Task: estimate the ML-r2SCAN meta-GGA result for the (20-23) surface plane of intermetallic MnPdGa in P63/mmc.
Answer: work function 4.35 eV

Q: What does ML-r2SCAN meta-GGA give for the (10-14) surface plane of intermetallic Hf2NiZn3 in R-3m?
A: The work function is 3.96 eV.

Q: What does ML-r2SCAN meta-GGA give for the (110) surface plane of scandium hafnium molybdenum carbide ScHfMo3C5 in Pmn21?
A: The work function is 3.83 eV.

Q: What does ML-r2SCAN meta-GGA give for the (311) surface plane of intermetallic Mg2Pd3Zn in Cmmm?
A: The work function is 4.18 eV.